ML estimates for known or invented materials

When brownmillerite-type Al₂Ca₂O₅ is calculated with ML-r²SCAN, the strongest infrared line is 478 cm-1.
When GaAuAgAl (F4̄3m) is calculated with ML-r²SCAN, the colour CIELAB (L*) is 89.
We ran ML-r²SCAN on AlMg₂AgO₄ (I4̄2m) and found that its largest thickness coupling k2 is 1.9 %.
When Y₂Ca₃O₆ (Pmc2₁) is calculated with ML-r²SCAN, the largest harvesting figure is 1.0 GPa.
When RhFe₂Co₂ (C2/m) is calculated with ML-r²SCAN, the transverse sound speed is 3.0 km/s.
When P63/mcm Nb5N6(0001) on P6/mmm ScB2(10-11) is calculated with ML-r²SCAN+rVV10, the contact potential is -0.3 eV.
When Al₃Au₂CdCa₂ (Cm) is calculated with ML-r²SCAN, the interband ε2 (0.5 eV) is 53.
When Na2CuTaS4 (Fddd) is calculated with ML-r²SCAN+rVV10 and r²SCAN, the electron Frohlich coupling is 3.3.
We ran ML-HSE on BiSO₃Br (P321) and found that its predicted band gap with spin-orbit coupling is 3.3 eV.
We ran ML-r²SCAN+rVV10 on a-Si₃₂.₄Al₇.₁O₃₀.₂N₃₀.₂ (remark: a learned potential made the glass) and found that its mean bond length is 1.72 Å.
We ran ML-r²SCAN with HSE06's shift on a-Al₂₁.₂Ge₁₈.₈O₄₀.₈N₁₉.₂ (remark: a learned potential made the glass; this method failed a lab check) and found that its refractive index at 633 nm is 1.89.
We ran ML-r²SCAN on LaCo2Zn (R-3m) and found that its hydrostatic bulk modulus is 76 GPa.
We ran ML-r²SCAN+rVV10 on SnMgCu₂Te₂Se₂ (Fmm2) (temp. 300 K) and found that its median lifetime (heat carriers) is 51 ps.
We ran ML-r²SCAN on BaB12H12 (P31c) and found that its largest longitudinal e is 0.1 C/m².
When AlBa₃Te₄Cl (P3m1) (temp. 300 K) is calculated with ML-r²SCAN+rVV10, the median free path (heat carriers) is 13 nm.
We ran ML-r²SCAN on Mo₂WN₃ (P321) and found that its Debye temperature is 665 K.